Neural-network predictions for real and hypothetical materials (not simulated directly):

amorphous Si81N10C9 at 2.364 g/cm³ by ML-r2SCAN+rVV10 (remark: a learned potential made the glass) -> Young's modulus 131 GPa
LaH2/Si(001) interface by ML-r²SCAN -> interface energy 0.03 J/m²